Formula, Method, Remark, "Effective gate work function φm,eff [eV]"
V3Al on amorphous SiO2, ML-r2SCAN, a learned potential made the glass; this method failed a lab check, 3.97
crystalline Ir3Ti deposited on a-ZrO2, ML-r2SCAN, a learned potential made the glass; this method failed a lab check, 4.54
crystalline Nb3HfN4 on amorphous HfO2, ML-r2SCAN, a learned potential made the glass; this method failed a lab check, 3.73
crystalline NiW on amorphous HfO2 with 4.5 O/nm² between them, ML-r2SCAN, a learned potential made the glass; this method failed a lab check, 4.56
FeZr deposited on a-ZrO2, ML-r2SCAN, a learned potential made the glass; this method failed a lab check, 3.70
"CaZr deposited on a-Al2O3, interfacial oxygen 4.5 nm⁻²", ML-r2SCAN, a learned potential made the glass; this method failed a lab check, 3.22
CaZr deposited on a-SiO2, ML-r2SCAN, a learned potential made the glass; this method failed a lab check, 3.00
"largely disordered SrIr deposited on a-HfSiO4, interfacial oxygen 4.5 nm⁻²", ML-r2SCAN, a learned potential made the glass; this method failed a lab check, 3.76
"crystalline C3W deposited on a-ZrO2, interfacial oxygen 2 nm⁻²", ML-r2SCAN, a learned potential made the glass; this method failed a lab check, 4.66
"Cr3Ru deposited on a-Al2O3, interfacial oxygen 7 nm⁻²", ML-r2SCAN, a learned potential made the glass; this method failed a lab check, 5.16
Al3Re deposited on a-ZrO2, ML-r2SCAN, a learned potential made the glass; this method failed a lab check, 3.66
crystalline TiWC2 on amorphous SiO2, ML-r2SCAN, a learned potential made the glass; this method failed a lab check, 4.09